* C12H10P2O5Pb [Cc]: ML-r2SCAN+rVV10 shifted to the HSE06 gap predicted onset above band gap 0.050 eV
* antimony(III) oxide [P1]: ML-r2SCAN shifted to the HSE06 gap predicted onset above band gap 0.231 eV
* As₄Fr₄In₄MoO₅ [P1̄]: ML-r2SCAN+rVV10 shifted to the HSE06 gap predicted onset above band gap 0.124 eV
* As₂GeO₈Pb [C2/m]: ML-r2SCAN shifted to the HSE06 gap predicted onset above band gap 0.493 eV
* B₁₀H₆N₂O₂ [P6̄m2]: ML-r2SCAN+rVV10 shifted to the HSE06 gap predicted onset above band gap 0.450 eV
* BaF₆Se [C2/m]: ML-r2SCAN shifted to the HSE06 gap + SOC predicted onset above band gap 0.057 eV
* FLuO₃Se [P2₁/c]: ML-r2SCAN shifted to the HSE06 gap predicted onset above band gap 0.132 eV
* H₁₄SiC₄N₂F₆ [P1̄]: ML-r2SCAN shifted to the HSE06 gap + SOC predicted onset above band gap 0.316 eV
* Br₃Cl₄CsMo₃ [P3̄1c]: ML-r2SCAN+U+rVV10 shifted to the HSE06 gap predicted onset above band gap 0.023 eV
* BrHOSn [R3m]: ML-r2SCAN+rVV10 shifted to the HSE06 gap predicted onset above band gap 0.222 eV
* C₄H₁₀P₂S [P1̄]: ML-r2SCAN+rVV10 shifted to the HSE06 gap predicted onset above band gap 0.141 eV
* B₂Bi₄O₉ [Cmcm]: ML-r2SCAN shifted to the HSE06 gap predicted onset above band gap 0.380 eV